Rough figures, taken from calculations and perturbed at random

1. monoclinic HfO2, nearest-neighbour configuration of the Sr_Hf substitutional defect and C substituting for O: approximate HSE06 (remark: the host may rearrange around C_O–Sr_Hf(+1)) binding energy (positive if they attract) (C_O(+3) + Sr_Hf(-2) → C_O–Sr_Hf(+1)) 2.57 eV